Neither calculated nor measured, every value below is a machine-learned model's estimate of what the named method would find. Some random noise has been added.

For the best-site segregation energy of the Bi_Si substitutional defect at the TiPt3 (relaxed from COD 1539263)/Si(110) interface (remark: an idealized interface), ML-estimated r2SCAN yields about -1.32 eV.
ML-estimated HSE06 binding energy of the complex for neutral defects (positive = bound) for As on the In site complexed with Mn on the In site in zinc-blende InP: 0.9 eV.
The ML-estimated r2SCAN prediction for the work of separation (relaxed, with the impurity staying on whichever surface gives the lower energy) of a layer of In(101) on a substrate of Mo-terminated Mo2B(001) with Cl at a dose of 4.9e14 cm^-2 sandwiched between them (remark: not checked against measurements) is 0.61 J/m^2.
ML-estimated r2SCAN predicts the interfacial segregation energy for the Zn/Si(100) heterointerface hosting one Co atom in an interstitial position (remark: an idealized interface) to be about -1.54 eV.
We consider As on Si's site next to S on N's site in beta-Si3N4 (P63/m), for which the ML-estimated HSE06 binding energy of the complex (> 0 is attractive) for neutral pair from neutral constituents is 1.7 eV.
Method: ML-estimated r2SCAN; property: interface segregation energy (referenced to the dopant inside the semiconductor, negative if the best interface site attracts it); structure: C on the Si sublattice at the interface of SiGe(100) with an overlayer of Ta5Si3 (relaxed from COD 1528331) (remark: an idealized interface); value: -1.64 eV.
Modelling the defect in diamond cubic Si made by adding one Au atom in an interstitial position to a cluster of three Ge substituted next to a vacancy with ML-estimated HSE06, one finds that the interstitial detachment energy (cost of moving the added interstitial far from the cluster, all species neutral) is 5.42 eV.
In the case of Mn on Ge's site next to S on Ge's site in zinc-blende SiGe (F-43m, an ordered alloy), the pairing energy for neutral defects (energy released on pairing) from ML-estimated HSE06 is 2.02 eV.
ML-estimated HSE06 puts the binding energy of the complex (> 0 is attractive) for neutral pair from neutral constituents for an Ag–Se defect pair (Agᵢ–Se(Ge)) in zinc blende Si₀.₅Ge₀.₅ (ordered alloy) at about 0.8 eV.
Modelling the Lu/Si(100) interface with substitutional C on the Si site (remark: an idealized interface) with ML-estimated r2SCAN, one finds that the interfacial segregation energy is -1.2 eV.
Method: ML-estimated r2SCAN; property: interface segregation energy (referenced to the dopant inside the semiconductor, negative if the best interface site attracts it); structure: the C interstitial at the interface of Si(100) with an overlayer of Ti2AlN (remark: an idealized interface); value: about -2.9 eV.
Applied to the Au–Cr complex (Auᵢ–Cr_Sr) in tetragonal SrTiO₃ (I4/mcm, #140), ML-estimated HSE06 gives the association energy (positive means attraction) for neutral pair from neutral constituents as 4.7 eV.
Evaluating the pairing energy for neutral defects (energy cost of separating the pair) for N on O's site next to interstitial Na in InGaZnO4 (P2/m, an ordered alloy) with ML-estimated HSE06 gives about 2.06 eV.
In this work, the relaxed work of adhesion for BaSO4(100) coated with Au(111), with 0.87 ML of Mg at the boundary (remark: this method failed a lab check: a work of adhesion's change between two substrates) at the ML-estimated r²SCAN+rVV10 level is about 0.56 J/m^2.
